Task: estimate the ML-r2SCAN+rVV10, quasi-harmonic to first order result for Al3 Pr1 Rh1 (Cmcm).
Answer: r2SCAN-calculated average linear thermal expansivity at T = 300 K 9.7 ×10⁻⁶ K⁻¹